Properties predicted by machine learning for materials that may not exist (not first-principles results):

compound, functional, interface energy [J/m²]
V3Si on Ga2AsSb(110), ML-DFT (r2SCAN), 1.04
RhTe₂/α-Ga₂O₃(112̄0), ML-DFT (r2SCAN), 1.45
"Sc5Si3 on Si(110), with segregated Pt", ML-DFT (r2SCAN), -0.06
NiAl/α-Ga₂O₃(112̄0), ML-DFT (r2SCAN), -2.47
Zr₂Si/InGaAs₂(001), ML-DFT (r2SCAN), -0.02
TaNi2Ga on SiGe(001), ML-DFT (r2SCAN), 0.64
K on β-Ga2O3(-201), ML-DFT (r2SCAN), -1.27
Zn on β-Ga2O3(100), ML-DFT (r2SCAN), 0.92
ScAs on AlN(0001), ML-DFT (r2SCAN), 1.89
"TiCo₂Ga/Si(100), with segregated Hf", ML-DFT (r2SCAN), 0.68
ScNiSi on H-terminated diamond(110), ML-DFT (r2SCAN), 0.68
PtSn₂/ZnS(001), ML-DFT (r2SCAN), 0.91